Machine-learning estimates, not calculations

Os(0001) on B-ended W2B(001) (CuAl2 structure) by ML-predicted r2SCAN+rVV10 (remark: this method has passed no lab check, and failed one on pairs that react) → interface separation energy 4.9 J/m2
Immm CsS(010) covered by Fddd titanium digermanide (010) by ML-predicted r2SCAN+rVV10 (remark: this method failed a lab check: work of separation) → work of separation per unit area 0.8 J/m2
C2/c Pd5B2(100) covered by P63/mmc hafnium(10-10) by ML-predicted r2SCAN+rVV10 → work of separation per unit area 4.7 J/m2
6H silicon carbide (0001)A covered by F-43m gallium nitride (111)A by ML-predicted r2SCAN+rVV10 → work of separation per unit area 3.9 J/m2